Machine-learning estimates, not calculations

surrogate r2SCAN+rVV10 predicts that Fd-3m Pd$_{13}$Te$_{3}$(100)/Pm-3m rubidium calcium fluoride (100) (remark: this method failed a lab check: work of separation) has a work of separation per unit area of 0.7 J/m2.
surrogate r2SCAN+rVV10 gives the gallium(010)–tungsten monoboride (112) (α-MoB structure) interface (remark: this method has passed no lab check, and failed one on pairs that react) an interface separation energy of 2.5 J/m2.
surrogate r2SCAN+rVV10 gives Fm-3m lutetium monosulfide (100)/Pm-3m BaMoO$_{3}$(100) a work of separation per unit area of 2.1 J/m2.
surrogate r2SCAN+rVV10 gives P-62m TaN(11-20) on P21/c Co2Al9(001) a work of separation per unit area of 2.9 J/m2.